Estimates, from a fitted model

ML-estimated formation enthalpy [eV/atom]
Cr2Sb = -0.03
Sr2CoSO6 = -2.4
Na2Ca3Ge6O16 = -2.4
PbSb2F12 = -2.4
NaGaS2 = -1.2
BiF2 = -2.1
Sn3Ir = -0.30
SiPt4 = -0.40